Machine-learning estimates, not calculations

ML-estimated HSE predicts that In on Hf's site next to Te on O's site in monoclinic HfO2 (P21/c) (remark: shallow levels aren't counted) has a transition level above valence band (-1/-2) of 5.68 eV. ML-HSE gives Be on Zr's site next to interstitial Zr in monoclinic ZrO2 (P21/c) (remark: shallow levels aren't counted) a transition level above valence band (+2/0) of 3.77 eV. ML-HSE gives silicon at the aluminum position neighboring tungsten at the aluminum position in wurtzite AlN (remark: shallow levels aren't counted) a transition level above valence band (+3/+2) of 1.95 eV. ML-predicted HSE predicts that Te on C's site next to interstitial H in 4H-SiC (P63mc) (remark: shallow levels aren't counted) has a transition level above valence band (+3/+1) of 0.63 eV. ML-HSE gives nickel at the hafnium position neighboring a hafnium vacancy defect in zircon-type HfO$_{4}$Si (remark: shallow levels aren't counted) a transition level above valence band (-4/-5) of 2.94 eV. surrogate HSE gives an interstitial chlorine atom neighboring an interstitial iron atom in c-Si (remark: shallow levels aren't counted) a transition level above valence band (+2/+1) of 0.14 eV. estimated HSE predicts that barium at the germanium position neighboring iron at the germanium position in zinc-blende GeSi (No. 216) (ordered alloy) (remark: shallow levels aren't counted) has a transition level above valence band (+2/+1) of 0.07 eV. surrogate HSE gives copper at the hafnium position neighboring tantalum at the hafnium position in HfO$_{4}$Zr (No. 7) (ordered alloy) (remark: shallow levels aren't counted) a transition level above valence band (+1/0) of 0.78 eV. surrogate HSE predicts that oxygen at the nitrogen position neighboring antimony at the gallium position in wurtzite GaN (No. 186) (remark: shallow levels aren't counted) has a transition level above valence band (+2/+1) of 2.3 eV. ML-HSE gives arsenic at the oxygen position neighboring boron at the magnesium position in rock-salt MgO (remark: shallow levels aren't counted) a transition level above valence band (+1/0) of 2.35 eV. ML-predicted HSE predicts that chlorine at the phosphorus position neighboring silicon at the phosphorus position in cubic GaP (remark: shallow levels aren't counted) has a transition level above valence band (+1/0) of 1.68 eV. surrogate HSE gives beryllium at the aluminum position neighboring fluorine at the oxygen position in α-Al$_{2}$O$_{3}$ (No. 167) (remark: shallow levels aren't counted) a transition level above valence band (+2/+1) of 0.39 eV. ML-HSE predicts that Al on Zn's site next to Ta on Zn's site in wurtzite ZnO (P63mc) (remark: shallow levels aren't counted) has a transition level above valence band (+4/+3) of 1.39 eV. ML-estimated HSE gives Ta on Zn's site next to interstitial Be in zinc-blende ZnS (F-43m) (remark: shallow levels aren't counted) a transition level above valence band (+3/+1) of 1.75 eV. estimated HSE predicts that an interstitial chromium atom neighboring an interstitial copper atom in hexagonal La$_{2}$O$_{3}$ (remark: shallow levels aren't counted) has a transition level above valence band (+1/-1) of 4.46 eV. ML-HSE gives Al on Si's site next to interstitial O in beta-Si3N4 (P63/m) (remark: shallow levels aren't counted) a transition level above valence band (0/-1) of 0.95 eV. ML-HSE predicts that an interstitial sodium atom neighboring an interstitial nickel atom in rutile O$_{2}$Sn (remark: shallow levels aren't counted) has a transition level above valence band (+3/+2) of 1.58 eV.